# ML estimates for real and hypothetical materials

Q: What does ML-DFT-r2SCAN give for Ca5O(VO4)3 [No. 176]?
A: The incompressibility is 81 GPa.

Task: estimate the ML-BEEF-vdW, on RPBE's structures result for a (001)-oriented Al2ZrMoN4 surface [No. 59].
Answer: OH adsorption energy (BEEF-vdW) -1.84 eV

Task: estimate the ML-DFT-r2SCAN result for a (103)-oriented Ca3YCo4Cu4 surface [No. 74].
Answer: work function φ 3.11 eV

Q: What does ML-r2SCANh give for BaSr2Be6As6 [No. 150]?
A: The ΔEf is -0.76 eV atom⁻¹.

Q: What does ML-DFT-HSE06 give for a substitutional Si impurity at the Al site (Si_Al) in CaAlF5 (calcium pentafluoroaluminate) [No. 15] (remark: further charges may be stable)?
A: The (+1/0) donor level above the valence band is 7.74 eV.

Task: estimate the ML-r2SCAN+D3 result for non-crystalline Ga16As14Te70 (at.%) (remark: a learned potential made the glass).
Answer: ΔE_form -0.04 eV atom⁻¹

Task: estimate the ML-DFT-HSE06 result for MnCo2PtN [No. 123].
Answer: predicted bandgap 0.00 eV

Task: estimate the ML-HSE06 + SOC result for In0.75Ga0.25P/Al0.5625Ga0.4375As on In0.3125Ga0.6875As(001) (remark: this method failed a lab check).
Answer: Ev(In0.75Ga0.25P) - Ev(Al0.5625Ga0.4375As) -0.22 eV

Task: estimate the ML-r2SCAN+rVV10 with HSE06 band edges result for CuAu (101) on a TiO2-terminated BaTiO3 (001) substrate.
Answer: n-type Schottky barrier 0.13 eV

Task: estimate the ML-DFT-r2SCAN result for a (01-12)-oriented LaThB2CN3 surface [No. 155].
Answer: E_vac − E_VBM 3.02 eV

Task: estimate the ML-DFT-r2SCAN result for a neutral Al vacancy in CdAlPS [R3m] (Al-rich).
Answer: defect formation enthalpy ΔHf 5.81 eV

Task: estimate the ML-r2SCAN+rVV10 result for Sn2AlSbSe5 [No. 99] (remark: without LO-TO splitting).
Answer: highest phonon wavenumber at q = 0 (without LO–TO splitting) 358 1/cm